ML-DFT (r2SCAN) gives Al3Pd on amorphous ZrO2 (remark: a learned potential made the glass; this method failed a lab check) an effective work function of 3.6 eV. ML-r²SCAN with HSE06's shift predicts that Zr15.7Ta15.1O69.2 glass (remark: a learned potential made the glass; this method failed a lab check) has an estimated Tauc gap of 4.8 eV.